Machine-learning estimates, not calculations

wurtzite AlN [P63mc], interstitial Be next to interstitial Fe
functional: ML-HSE06
binding energy (positive if they attract) (between neutral defects): 0.63 eV

GaAs, Ba on interstitial sites in charge state +2, zinc-blende
functional: ML-predicted HSE06
migration barrier: 1.39 eV